# Properties predicted by machine learning for possibly hypothetical materials

[ML-r2SCAN] Ra2TcO4 in #139, (001) surface plane: E_vac − E_VBM = 1.86 eV
[ML-r2SCAN] mullite-type Bi2Fe2Al2O9, (100) surface plane: E_vac − E_VBM = 4.29 eV
[ML-r²SCAN+rVV10] Y2Ge2O7 in #11, (010) surface plane: E_vac − E_VBM = 6.45 eV
[ML-r2SCAN] Ra2GaNbO6 in #225, (311) surface plane: E_vac − E_VBM = 4.90 eV